| Crystal | Symmetry | Case | Method | Volumetric heat capacity at constant volume [MJ/(m³ K)] |
|---|---|---|---|---|
| Mo3Al2O12 | Cc | calculated at 300 K | ML-DFT (r2SCAN) | 1.97 |
| BeBr2 | Ibam | at 300 K | ML-r²SCAN+rVV10 | 1.36 |
| CrGa2SbO8 | Cmmm | calculated at 300 K | ML-r²SCAN+U | 3.00 |
| AlInCaSe4 | Cmcm | calculated at 300 K | ML-DFT (r2SCAN) | 1.38 |
| Rb2CO3 | Pnma | at 300 K | ML-DFT (r2SCAN) | 1.70 |
| MnCuSiO4 | Pnma | at 300 K | ML-r²SCAN+U | 2.68 |
| Rb2Mn3S4 | Ibam | at 300 K | ML-r²SCAN+rVV10 | 1.59 |
| ZnMnCs3O4 | P21/c | calculated at 300 K | ML-r²SCAN+U | 1.70 |
| RuSSe | P213 | calculated at 300 K | ML-DFT (r2SCAN) | 2.24 |
| HgZn2(AsO4)2 | P21/c | at 300 K | ML-DFT (r2SCAN) | 2.16 |
| Mg3S4O10Cl2 | C2/m | calculated at 300 K | ML-r²SCAN+U | 1.93 |
| ZnAt2 | Cm | calculated at 300 K | ML-r²SCAN+rVV10 | 1.04 |
| ZnTi2O10P2 | Cc | calculated at 300 K | ML-r²SCAN+U | 2.37 |
| WMg2CaN4 | Pmn21 | calculated at 300 K | ML-DFT (r2SCAN) | 2.16 |
| Ba2HgS3 | Pbam | at 300 K | ML-r²SCAN+rVV10 | 1.39 |
| RuFeTe4 | P2/m | calculated at 300 K | ML-DFT (r2SCAN) | 1.76 |